These calculated values have been blurred a little, so none is exact

Task: estimate the approximate HSE06 result for the nearest-neighbour pair of one Ga atom in place of a host Si atom and a single Pt atom replacing Si in silicon.
Answer: complex binding energy, Ga_Si(-1) + Pt_Si(+2) → Ga_Si–Pt_Si(+1) 1.02 eV

Q: What does approximate HSE06 give for Ge replacing a C atom next to substitutional Sn on the C sublattice in C [Fd-3m] (remark: Ge_C–Sn_C(+1) may not be converged)?
A: The binding energy of the pair in charge state +1 is -1.64 eV.

Task: estimate the approximate HSE06 result for Ti replacing a Si atom next to the Si vacancy in 4H-SiC (remark: Ti_Si–v_Si(-1) can rearrange into a lower defect; Ti_Si–v_Si can rearrange into a lower defect; v_Si can rearrange into a lower defect).
Answer: binding energy (positive if they attract) (Ti_Si(0) + v_Si(-1) → Ti_Si–v_Si(-1)) 0.11 eV

Task: estimate the approximate HSE06 result for the first-neighbour pair formed by the Ge_Al substitutional defect and the Ge_Al substitutional defect in α-Al2O3 [R-3c].
Answer: neutral complex dissociation energy 1.23 eV

Task: estimate the approximate HSE06 result for the C_S-C_S pair in bulk 2H-MoS2.
Answer: transition level above valence band (0/-1) 0.42 eV

Task: estimate the approximate HSE06 result for interstitially diffusing Cr in charge state +3 in CaF2 (fluorite-type, unpaired electrons: 3).
Answer: migration barrier (in all three dimensions) 1.97 eV

Q: What does approximate HSE06 give for O on P's site next to Si on Ga's site in zinc-blende GaP [F-43m]?
A: The transition level above valence band (+2/0) is 0.88 eV.

Task: estimate the approximate HSE06 result for Zr occupying one Hf site and the S_O substitutional defect side by side in monoclinic HfO2 (remark: S_O–Zr_Hf(+6) has rearranged away from the named sites; S_O–Zr_Hf(+6) may not be converged).
Answer: distance of the +6/+4 level below the conduction band 4.82 eV

Task: estimate the approximate HSE06 result for the Sn_In-V_Ga complex in InGaZnO4 [P2/m] (an ordered alloy) (remark: the host may rearrange around Sn_In–v_Ga(+1); the host may rearrange around v_Ga(0); v_Ga can rearrange into a lower defect).
Answer: complex binding energy for total charge +1 -0.33 eV

Task: estimate the approximate r2SCAN result for Li on interstitial sites in charge state +1 in bulk 2H-WSe2.
Answer: migration energy (within the (0 0 1) plane) 0.18 eV

Task: estimate the approximate HSE06 result for the nearest-neighbour pair of the Ca-on-Ga substitution and a single Ga vacancy in wurtzite GaN [P63mc] (remark: the host may rearrange around Ca_Ga–v_Ga(-1); Ca_Ga–v_Ga can rearrange into a lower defect).
Answer: stabilization energy of the pair in Ca_Ga(-1) + v_Ga(0) → Ca_Ga–v_Ga(-1) 1.08 eV

Q: What does approximate HSE06 give for In_int^+1 in Y2O3 (bixbyite)?
A: The kinetic barrier to long-range diffusion (in all three dimensions) is 0.76 eV.

Q: What does approximate HSE06 give for a Zn_Al substitution beside Ge replacing an Al atom in w-AlN?
A: The energy lowering upon pairing, Ge_Al(+1) + Zn_Al(-1) → Ge_Al–Zn_Al(0) is 0.64 eV.

Q: What does approximate HSE06 give for a complex of an extra H atom between lattice sites and an empty O lattice site at nearest-neighbour separation in Hf0.5Zr0.5O2 in hafnia's polar orthorhombic form, with Hf and Zr in alternate (001) planes?
A: The binding energy with the Fermi level at the conduction band's bottom is 0.42 eV.

Q: What does approximate HSE06 give for a complex of magnesium on the silicon site and interstitial oxygen in β-Si3N4 (remark: Mg_Si–O_i can rearrange into a lower defect)?
A: The transition level for -1/-2 relative to the VBM is 1.85 eV.

Q: What does approximate HSE06 give for a single Na atom replacing Zn in the first coordination shell of the Zn monovacancy in wurtzite ZnO?
A: The transition level above valence band (-2/-3) is 2.1 eV.